Machine-learning estimates, not calculations

rutile TiO2, nearest-neighbor pair of Li on the Ti site and Cu substituting for Ti; surrogate HSE06 (remark: shallow levels aren't counted); charge transition level (-2/-4) below the conduction band minimum 2.35 eV
quartz-type GeO2, complex of an interstitial Cu atom and the Al-on-Ge substitution at nearest-neighbour separation; surrogate HSE06 (remark: shallow levels aren't counted); transition level below conduction band (+2/+1) 5.26 eV
monoclinic HfO2, Cd_Hf-Nb_Hf complex; estimated HSE06 (remark: shallow levels aren't counted); distance of the +1/0 level below the conduction band 4.83 eV